Estimates for ideal, clean interfaces

| Formula | Theory | Remark | W_sep [J m-2] |
|---|---|---|---|
| film of orthorhombic V3B4(001) on rhombohedral AlF3(01-12) | surrogate r2SCAN+rVV10 | this method failed a lab check: work of separation | 0.7 |
| Ti(0001) on Mo-ended Mo2B(001) (CuAl2 structure) | surrogate r2SCAN+rVV10 | this method has passed no lab check, and failed one on pairs that react | 5.19 |
| film of orthorhombic SrCaSi(001) on tetragonal Tb2O2Te(102) | surrogate r2SCAN+rVV10 | - | 0.87 |
| film of TiSi2(111) [Fddd] on β-Co(110) | surrogate r2SCAN+rVV10 | - | 3.93 |
| film of hexagonal ZnS(0001)A [4H polytype] on hexagonal Li3P(0001) | surrogate r2SCAN+rVV10 | - | 0.61 |
| P213 PtAl(110) on F-43m SiGe(110) | surrogate r2SCAN+rVV10 | this method failed a lab check: work of separation | 2.71 |
| film of orthorhombic NbB(010) on hexagonal Zr(0001) | surrogate r2SCAN+rVV10 | - | 4.45 |
| film of cubic Sr3SnO(100) on monoclinic Y2Si2O7(110) | surrogate r2SCAN+rVV10 | this method failed a lab check: work of separation | 1.02 |
| film of monoclinic ZnAs2(100) on cubic Cu3NbSe4(100) | surrogate r2SCAN+rVV10 | - | 0.65 |
| film of tetragonal Zr9S2(001) on D8m V5Si3(100) | surrogate r2SCAN+rVV10 | - | 4.22 |
| film of L12 VRh3(110) on orthorhombic SrCaSn(100) | surrogate r2SCAN+rVV10 | this method failed a lab check: work of separation | 2.7 |
| film of cubic Cs2SnCl6(111) on hexagonal CdSe(10-10) | surrogate r2SCAN+rVV10 | - | 0.21 |
| Pm-3m NbRh3(110) on P-3m1 Sc2C(01-11) | surrogate r2SCAN+rVV10 | - | 3.85 |
| film of hexagonal Zr3Al3C5(0001) on tetragonal TaP(101) | surrogate r2SCAN+rVV10 | - | 2.76 |
| film of face-centered cubic Pd(100) on tetragonal Ba2ZrO4(001) | surrogate r2SCAN+rVV10 | this method failed a lab check: work of separation | 1.24 |
| film of cubic Ar(111) on rhombohedral YOF(0001) | surrogate r2SCAN+rVV10 | - | 0.14 |